Rough figures, taken from calculations and perturbed at random

Crystal  System  Theory  Remark  Eb (positive means attraction) for (S_{O}-Sc_{Hf})⁺ from S_{O}²⁺ + Sc_{Hf}⁻ [eV]
monoclinic HfO2  S–Sc defect pair (S_{O}–Sc_{Hf})  approximate DFT-HSE06  a level of S_O–Sc_Hf may be missing  0.99